Machine-learning estimates, not calculations

| compound | system | method | result |
|---|---|---|---|
| monoclinic HfO2 | single O interstitial paired with Cu at an interstitial site at nearest-neighbour distance | ML-predicted HSE06 | fixed-charge binding energy for Cu_i(+2) + O_i(+1) → Cu_i–O_i(+3) -0.01 eV |
| monoclinic ZrO2 | complex of Si on the Zr site and a H atom at an interstitial site | ML-HSE06 | fixed-charge binding energy for Si_Zr(0) + H_i(+1) → Si_Zr–H_i(+1) 0.7 eV |
| 4H-SiC | Cl at a C site paired with a Re_C substitution | ML-predicted HSE06 | binding energy (positive if they attract) (Cl_C(+1) + Re_C(+1) → Cl_C–Re_C(+2)) 0.58 eV |
| α-GaN | P_Ga-K_i pair | ML-HSE06 | charge-neutral pair binding energy 0.57 eV |